At the ML-DFT (r2SCAN) level, PtMo2 in No. 162 shows an intrinsic resistivity at 300 K of 53 μΩ cm.
According to ML-r²SCAN+U, CrAlMnO4 spinel in No. 74 has an average electron effective mass of 1.19 m₀.
According to ML-DFT (r2SCAN), a (201)-oriented PtNi9Ge2 surface in No. 123 has a workfunction of 4.86 eV.
At the ML-DFT (r2SCAN) level, ordered Al0.5In0.5Cu3Ag in No. 12 shows an intraband plasma frequency of 6.93 eV.
According to ML-r²SCAN+rVV10, Ba2Ag2Se3 in R-3m (at 300 K) has a k_L (no isotope scattering) of 0.80 W m⁻¹ K⁻¹.
According to ML-DFT (r2SCAN), ordered Cs2Ba0.75Ca0.25S2 in No. 72 has a formation enthalpy of -1.69 eV per atom.
At the ML-r²SCAN+rVV10 level, C7H7CaFO6 in No. 15 shows an average electron effective mass of 6.1 m₀.
At the ML-DFT (r2SCAN) level, HfAg2SiO5 in No. 63 shows a bulk modulus of 138 GPa.